Estimates, from a fitted model

For each compound: ML-estimated band gap [electron-volts]; ML-estimated average atomic volume [Å³]; ML-estimated formation energy [eV/atom]; ML-estimated highest zone-centre phonon frequency [cm⁻¹]; ML-estimated Debye temperature [kelvin]
Zn0.3Cd0.7Se is 1.92 26.4 -0.76 214 200
P-1 Rb2HgSb4S8 is 1.98 27.4 -0.56 352 170
BaW0.02Cl0.98I is 5.43 35.1 -2.55 171 170
Na0.46Cu0.54In5S8 is 1.81 22.8 -0.75 369 250
Pr0.03Nd1.97NiIrO6 is 0.49 12.00 -2.44 651 370
Co0.5Cu0.5Al2O4 is 2.77 9.44 -2.80 803 700
Sn0.91Cu0.09S2 is 1.58 22.8 -0.46 372 240
Al0.5TlIn0.5Te2.04 is 1.05 31.7 -0.46 306 140
Zn1.1Ga1.8Ge0.08Ru0.02O4 is 4.19 10.65 -2.14 727 530
Cmc21 Ba2BiInTe5 is 1.19 36.3 -1.06 175 160
PrCd5Ag2P5 is 0.83 21.5 -0.41 290 250
SBi(PTe3)2 is 0.63 30.5 -0.08 448 150
Br0.96I0.04O3Rb is 4.91 18.03 -0.77 793 220
Na3In3B2Mo6O21 is 1.94 11.58 -2.12 1118 450
Li2SrSiS4 is 4.34 20.3 -1.60 560 350
Co0.97Ni0.03ZnV4O8 is 1.31 10.56 -2.33 702 520
R-3m Hg0.0032Cu0.3168Bi2Te3 is 0.30 32.7 -0.20 140 150
Fd-3m Dy0.95Bi1.05Ru2O6.94 is 0.21 12.13 -1.84 702 410
Cs2ZnS2 is 4.03 32.8 -1.30 327 160
AlGa0.25In0.75P2 is 2.38 22.2 -0.56 440 400
Cd3Cl2Te2 is 2.57 28.8 -0.82 232 150
Cmcm BaZn0.3Cu0.7SO is 1.65 18.92 -1.85 569 290
spinel Sc2Te4Zn is 0.63 29.1 -1.16 245 210
Cs3PrS3O12 is 6.75 17.90 -2.24 1193 240
RuS1.152Se0.768 is 1.20 15.68 -0.65 407 470
R-3 Na0.4Li2.6SrMnN3 is 1.15 12.22 -0.70 827 480
RbCs3Se2 is 3.13 44.4 -1.32 105 120
ZnSnK1.5Na0.5 is 0.62 32.8 -0.26 221 200
Fm-3m Cd0.6Mg0.4O is 3.28 11.55 -2.00 441 450
Br2CuI6O20Sr5 is 2.68 17.18 -1.46 835 260
InP0.92Sb0.08 is 1.17 26.0 -0.33 323 290
CoAsTe is 0.36 18.08 -0.31 304 390